Machine-learned estimates follow: all values approximate what the named method would give, and none is a calculation or measurement. Some random noise has been added.

Density functional theory with ML-r2SCAN puts the interfacial segregation energy for an interstitial Zn atom at the junction of CoSi2 and Si(111) (remark: an idealized interface) at -0.5 eV.
Within the ML-r2SCAN approximation, the best-site segregation energy for interstitial O where ReSi meets Si(111) (remark: an idealized interface) takes the value 0.52 eV.
ML-r2SCAN puts the segregation energy (minimum dopant energy over interface sites minus its energy within the semiconductor) for Sb at a site normally held by Si where HfN meets Si(110) (remark: an idealized interface) at -1.5 eV.
The value we adopt for the ML-r2SCAN relaxed work of separation of the Pt(111)/tetragonal zirconia-type ZrO2(001) boundary decorated with Si impurities at 7.7e14 cm⁻² (remark: not checked against measurements) is 1.06 J/m2.
What does ML-r2SCAN give for the interface segregation energy (referenced to the dopant inside the semiconductor, negative if the best interface site attracts it) of substitutional B on the Si site at the interface of MnSi on SiGe(001) (remark: an idealized interface)? -0.4 eV.
Here the pair binding energy for a single Zn interstitial adjacent to the H_Ge substitutional defect in SiGe, ordered as zinc blende (the real alloy is random) (remark: all defects neutral) is given by ML-HSE06 as 4.3 eV.
ML-r2SCAN | substitutional S at the interface that Si(110) forms with CuAl (remark: an idealized interface) | bulk-to-interface segregation energy | -2.5 eV
Going by ML-r2SCAN, the relaxed separation energy per unit area for the interface between In(101) and rock salt-type HfC(110) containing S at 1.05 monolayer coverage (remark: not checked against measurements) should be 0.4 J/m2.
